# Output of a DFT surrogate (not calculations)

Compound; Space group; Theory; r²SCAN orientation-averaged coefficient of linear thermal expansion at 300 K [10⁻⁶/K]
CsO2; P42/mnm; ML-r2SCAN, quasi-harmonic to first order; 34